Surrogate-model predictions for known or invented materials (not calculations)

| formula | functional | specific mass [g/cm^3] |
|---|---|---|
| amorphous As₀.₁₁Sb₀.₁₄Te₀.₇₅ | an ML model of a learned potential | 5.90 |
| amorphous Ge₀.₁₈As₀.₅Se₀.₃₂ | an ML model of a learned potential | 4.45 |
| amorphous zinc aluminum oxynitride (Al/(Zn+Al) = 0.43, N/(N+O) = 0.37) | an ML model of a learned potential | 3.68 |
| amorphous Si₀.₆₄Al₀.₂₄La₀.₁₂O₁.₈₂ | an ML model of a learned potential | 2.84 |